Surrogate-model predictions

Within ML-estimated r²SCAN+rVV10, a cubic CoAl(100)/PbFCl-type CaHBr(001) stack (remark: this method failed a lab check: work of separation) is found to have an interfacial work of separation of 0.9 J m-2.

Within ML-estimated r²SCAN+rVV10, a rhombohedral Bi3Se4(0001)/cubic Cs2PbCl6(111) stack (remark: this method failed a lab check: work of separation) is found to have an interfacial work of separation of 0.3 J m-2.